ML-r²SCAN gives a-SiO<sub>2</sub>/(Cs,Rb)O<sub>x</sub>/a-HfO<sub>2</sub> (Cs:Rb = 75:25 in the interlayer) (remark: a learned potential made the glass; this method failed a lab check; the HfO2 is largely crystalline) a gate threshold voltage shift of -2.19 V. ML-r²SCAN gives amorphous SiO2/HfO2 with an oxide layer of 50% Cs and 50% Tm (remark: a learned potential made the glass; this method failed a lab check; the HfO2 is largely crystalline) a gate threshold voltage shift of -1.11 V.